Estimated by a model fitted to DFT

Pnma AlO2H (100) grown on Fm-3m NaCl (100)
functional: ML-r²SCAN+rVV10
work of separation (WoS): 0.34 J m⁻²

P6/mmm NdGa2 (10-11) grown on P4/mmm NbIr (110)
functional: ML-r²SCAN+rVV10
work of separation (WoS): 3.67 J m⁻²